Calculated results with some random noise added

At the approximate hybrid DFT (HSE06) level, hydrogen hopping between interstitial positions in ZnO (No. 186) (wurtzite, +1 charge state) shows an E_mig for 3D diffusion of 0.83 eV.
According to approximate DFT (r2SCAN), chlorine hopping between interstitial positions in Sc2O3 (No. 206) (bixbyite, +1 charge state) has an E_mig for 3D diffusion of 1.98 eV.
According to approximate hybrid DFT (HSE06), titanium hopping between interstitial positions in SiC (No. 216) (3C, +4 charge state) has an E_mig for 3D diffusion of 3.95 eV.
At the approximate DFT (r2SCAN) level, Pd migration by the interstitial mechanism in In2O3 (Ia-3) (bixbyite, charge +2, unpaired electrons: 2) (remark: The lowest form's or the saddle's largest moves, in the smaller cell and then in HSE06, add up to over 0.8 Å, so HSE06's value is less sure; If the spin changes on the way, to 0 unpaired electrons, the barrier in r2SCAN could be as low as 1.35 eV; If the spin changes on the way, to 0 unpaired electrons, the barrier in HSE06 could be as low as 1.25 eV) shows an E_mig for 3D diffusion of 1.36 eV.